Values estimated by a neural network for possibly hypothetical materials

Calculations on a neutral vacant Ag site in monoclinic Ca₃Ag₂Zn₄ (C2/m, no. 12) (Ag-rich) with ML-r2SCAN yield a defect formation energy of 0.88 eV.
Calculations on orthorhombic FrLi₃I₄ (Cmcm, no. 63) with ML-r2SCAN yield a bulk modulus of 13.3 GPa.
With ML-r2SCAN, we obtain for tetragonal CaHf₂Ge₂ (I4/mmm, no. 139) a resistivity at 300 K of 41.0 μΩ cm.
With ML-r2SCAN, we obtain for orthorhombic CuLa₂S₄ (Pnma, no. 62) a hole mass of 2.52 m_e.
Calculations on triclinic Na₆Fe₂CuBiS₈ (P1̄, no. 2) with ML-r2SCAN yield a static permittivity of 15.5.
With ML-HSE06 + spin-orbit coupling, we obtain for the GaAs₀.₉₃₇₅Sb₀.₀₆₂₅/Al₀.₃₁₂₅Ga₀.₆₈₇₅Sb heterojunction, (001) orientation, at the in-plane lattice constant of InP (remark: this method failed a lab check) an electron barrier from the first layer into the second of 0.73 eV.
With ML-r²SCAN with HSE06's shift, we obtain for amorphous Zr58Si25V17 oxide (remark: a learned potential made the glass; this method failed a lab check) a predicted Tauc gap of 4.29 eV.
With ML-r²SCAN+rVV10 with HSE06 band edges, we obtain for Nb(110) on Nb2O5(110) (B-type pentoxide structure) an electron barrier of 0.26 eV.
With ML-r2SCAN, we obtain for the rhombohedral Ni₃In₂Se₂ (0001) surface (R3̄m, no. 166) a surface energy of 0.44 J/m².
Calculations on a neutral Fe vacancy in NiFe2S4 (Fd-3m) (Fe-rich) with ML-r2SCAN yield a defect formation energy of 2.28 eV.
With an ML model of the study of a defect (r²SCAN, against HSE06's band edges), we obtain for a H interstitial defect in rhombohedral Ca₂Cd₂As₂Se (R3̄m, no. 166) (remark: further charges may be stable) a defect's formation energy in mid-gap, under the growth that favours it of 1.75 eV.
Calculations on SrSn0.25Ti0.75O3/AgTaO3 on SrTiO3(001) with an ML model of a dielectric-dependent hybrid + spin-orbit coupling (remark: this method failed a lab check) yield a hole barrier from the first layer into the second of -0.59 eV.
Calculations on the triclinic CuAg₂Zn₄ (111) surface (P1, no. 1) with ML-r2SCAN yield a work function of 4.33 eV.
Calculations on the In₀.₉₃₇₅Ga₀.₀₆₂₅P₀.₅Sb₀.₅/In₀.₆₈₇₅Al₀.₃₁₂₅P heterojunction, (001) orientation, at the in-plane lattice constant of InP with ML-HSE06 + spin-orbit coupling (remark: this method failed a lab check) yield an electron barrier from the first layer into the second of 0.36 eV.
Calculations on a-YSiLaON (13.8 at.% Y, 13 at.% Si, 11.5 at.% La, 56.7 at.% O and 4.9 at.% N) with ML-HSE06 (remark: a learned potential made the glass) yield a predicted gap with tail states of 4.73 eV.
With ML-r2SCAN, we obtain for the (10-14) surface of Li3MgAl (R3m) a surface energy of 0.74 J/m².
Calculations on a-SiLaON (36.6 at.% Si, 3.6 at.% La, 22.1 at.% O and 37.7 at.% N) with ML-r²SCAN+rVV10 (remark: a learned potential made the glass) yield a Young's modulus of 169 GPa.
With ML-r2SCAN, we obtain for amorphous Mg40Zr32Hf28 oxide (remark: a learned potential made the glass) a static dielectric constant of 18.2.
Calculations on a H interstitial defect in monoclinic CaTiO₃ (P2₁/m, no. 11) with ML-HSE06 (remark: further charges may be stable) yield a transition level above valence band (+1/0) of 4.06 eV.
Calculations on the barium stannate/Ba₀.₅Pb₀.₅Sn₀.₅Ti₀.₅O₃ heterojunction, (001) orientation, at the in-plane lattice constant of KTaO₃ with an ML model of a dielectric-dependent hybrid + spin-orbit coupling (remark: this method failed a lab check) yield a hole barrier from the first layer into the second of -1.07 eV.
With ML-HSE06, on the structure from r²SCAN+U, we obtain for U3Ni3Se2O18 (P-4n2) an electronic permittivity of 4.05.
With ML-HSE06 + spin-orbit coupling, we obtain for Mg0.3125Zn0.6875O/Al0.9375Ga0.0625N on Mg0.0625Zn0.9375O(0001) (remark: this method failed a lab check) an electron barrier from the first layer into the second of 1.10 eV.
With ML-r²SCAN+U, we obtain for orthorhombic LiReO₄ (Cmmm, no. 65) a predicted band gap of 2.40 eV.
With ML-HSE06, we obtain for the cubic InGa₃P₄ (100) surface (P4̄3m, no. 215) (from the bulk band edges) an ionization potential of 5.28 eV.